Estimates from a network trained on simulations.

At the ML-r²SCAN+SOC level, Cd3Se2S (Immm, #71) shows a conduction spin splitting coefficient α of 0.0000 eV Å.